{"compound": "β-Al0.75In0.25GaO3/β-Al0.75In0.5Ga0.75O3 on β-Al1.25Ga0.75O3(010)", "method": "an ML model of a dielectric-dependent hybrid+SOC", "remark": "this method failed a lab check", "CBO (β-Al0.75In0.5Ga0.75O3 relative to β-Al0.75In0.25GaO3) [eV]": -0.64}
{"compound": "barium tetragermanate-type BaSi4O9", "space_group": "P321", "system": "P_Si defect, in the growth regime where the defect forms most readily", "method": "ML-r2SCAN with HSE06 band edges", "remark": "further charges may be stable", "formation energy with the Fermi level at midgap [eV]": 0.52}
{"compound": "La0.5Y0.5LuO3/SrHf0.25Sn0.75O3, pseudomorphic on Sr0.5Pb0.5Sn0.75Ti0.25O3(001)", "method": "an ML model of a dielectric-dependent hybrid+SOC", "remark": "this method failed a lab check", "VBO (La0.5Y0.5LuO3 relative to SrHf0.25Sn0.75O3) [eV]": 1.18}
{"compound": "tetragonal LuAg16In7Al8Se32", "space_group": "I-4", "method": "ML-HSEsol", "predicted energy band gap [eV]": 1.67}
{"compound": "orthorhombic Fe5Mg3", "space_group": "Pmc2_1", "system": "migration of the Fe interstitial, path: the easiest", "method": "ML-r2SCAN on a learned potential's paths", "Em [eV]": 0.39}
{"compound": "orthorhombic Ca2YMoO5N", "space_group": "Cmc2_1", "method": "ML-r2SCAN", "isotopically pure average lattice thermal conductivity at 300 K (r2SCAN, BTE) [W m⁻¹ K⁻¹]": 3.6}
{"compound": "Cd5TeO4", "space_group": "Cc", "method": "ML-r2SCAN+rVV10", "isotopically pure average lattice thermal conductivity at 300 K (r2SCAN, BTE) [W m⁻¹ K⁻¹]": 1.91}
{"compound": "orthorhombic Ag2GeN2S", "space_group": "Imm2", "system": "(100) surface plane", "method": "ML-r2SCAN+rVV10", "surface energy [J/m²]": 0.51}
{"compound": "orthorhombic CoSc2HfO6", "space_group": "Ibca", "method": "ML-r2SCAN+U", "bulk elastic modulus [GPa]": 179}
{"compound": "tetragonal ordered In0.5Ga0.5N", "space_group": "I-42d", "system": "H_i defect, in the growth regime where the defect forms most readily", "method": "ML-r2SCAN with HSE06 band edges", "remark": "further charges may be stable", "formation energy with the Fermi level at midgap [eV]": 0.53}
{"compound": "monoclinic ordered Zr0.5Ti0.5Nb2", "space_group": "Pm", "system": "(201) surface plane", "method": "ML-r2SCAN", "surface energy [J/m²]": 2.09}
{"compound": "orthorhombic YbGa2Se4", "space_group": "Cccm", "method": "ML-r2SCAN+rVV10", "bulk elastic modulus [GPa]": 42.3}
{"compound": "amorphous Si69B25In6 oxide", "method": "ML-r2SCAN+rVV10", "remark": "a learned potential made the glass", "modulus of elasticity in tension [GPa]": 51.7}
{"compound": "monoclinic Rb4Al6Fe5Cl32", "space_group": "P2_1", "method": "ML-r2SCAN+U+rVV10", "ΔEf [eV/atom]": -1.71}
{"compound": "a-Al2O3 with a Sc3Y overlayer", "method": "ML-r2SCAN", "remark": "a learned potential made the glass", "ideal work of separation with unrelaxed surfaces [J/m²]": 4.47}
{"compound": "orthorhombic K6O2BrCl", "space_group": "Cmmm", "system": "(110) surface plane", "method": "ML-r2SCAN+rVV10", "VBM depth below vacuum [eV]": 2.19}